Machine-learning estimates, not calculations

[ML-predicted HSE06 hybrid DFT] monoclinic Ga₂O₃, nickel replacing gallium complexed with an interstitial carbon atom (remark: shallow levels aren't counted): transition level above valence band (0/-1) = 3.78 eV
[ML-HSE06 hybrid DFT] HfZrO₄ (Pc), lanthanum replacing hafnium complexed with an interstitial beryllium atom, an ordered alloy (remark: shallow levels aren't counted): transition level above valence band (-1/-3) = 5.35 eV
[estimated HSE06 hybrid DFT] monoclinic HfO₂, interstitial cobalt atom complexed with an interstitial copper atom (remark: shallow levels aren't counted): transition level above valence band (+4/+3) = 1.87 eV
[surrogate HSE06 hybrid DFT] ZrSiO₄ (I4₁/amd), titanium replacing silicon complexed with titanium replacing zirconium (remark: shallow levels aren't counted): transition level above valence band (-2/-3) = 6.32 eV
[estimated HSE06 hybrid DFT] alpha-quartz SiO2 (P3221), Ge on Si's site next to P on Si's site (remark: shallow levels aren't counted): transition level above valence band (+1/-1) = 5.52 eV
[ML-HSE06 hybrid DFT] ZnO, gallium replacing oxygen complexed with sodium replacing zinc (remark: shallow levels aren't counted): transition level above valence band (+2/0) = 1.66 eV
[estimated HSE06 hybrid DFT] cubic ZnS, tantalum replacing zinc complexed with an interstitial fluorine atom (remark: shallow levels aren't counted): transition level above valence band (+1/0) = 0.08 eV
[ML-HSE06 hybrid DFT] sapphire (Al₂O₃), beryllium replacing aluminum complexed with the aluminum vacancy (remark: shallow levels aren't counted): transition level above valence band (+1/0) = 1.11 eV
[ML-predicted HSE06 hybrid DFT] HfSiO4 (I41/amd), Be on Si's site next to Ta on Si's site (remark: shallow levels aren't counted): transition level above valence band (+1/0) = 1.23 eV
[ML-estimated HSE06 hybrid DFT] CaF₂ (Fm-3m), gallium replacing fluorine complexed with sodium replacing calcium (remark: shallow levels aren't counted): transition level above valence band (-1/-2) = 6.26 eV
[ML-predicted HSE06 hybrid DFT] tetragonal rutile SnO₂, lithium replacing tin complexed with sulfur replacing oxygen (remark: shallow levels aren't counted): transition level above valence band (+2/+1) = 1.69 eV
[ML-estimated HSE06 hybrid DFT] anatase TiO2 (I41/amd), Be on Ti's site next to Hf on Ti's site (remark: shallow levels aren't counted): transition level above valence band (0/-2) = 1.24 eV